Neural-network predictions for materials that may not exist (not simulated directly)

Calculations on the GaN(000-1)–Hf5Si3 interface with ML-DFT (r2SCAN) yield an interface energy of 0.31 J/m². Calculations on Mg3Si4Ni3H8O18 in #2 with ML-r2SCAN+U+rVV10 yield an energy of formation of -2.15 eV/atom. Calculations on Cs2Cu2USe4 (cesium copper uranium selenide) in #2 with ML-r2SCAN+rVV10 yield an energy of formation of -1.16 eV/atom. With ML-hybrid DFT (HSE06), we obtain for a copper vacancy in CuGa2AlS4 (copper gallium aluminum sulfide) in #121 (remark: further charges may be stable) a transition level above valence band (0/-1) of 0.18 eV. With ML-DFT (r2SCAN), we obtain for the (10-11) surface of Ti3N2Br2 in R-3m a work function of 4.07 eV. Calculations on Tl(0001) on TaSi2(11−21) (C40 structure) with ML-r2SCAN+rVV10 (remark: this method failed a lab check) yield a work of separation of 1.39 J/m². Calculations on C4H6N4O4 in #156 with ML-hybrid DFT (HSE06) yield an estimated band gap of 4.56 eV. Calculations on CdTe/GaAs0.5625Sb0.4375 on CdTe(110) with ML-HSE06+SOC (remark: this method failed a lab check) yield a hole barrier from the first layer into the second of -0.76 eV.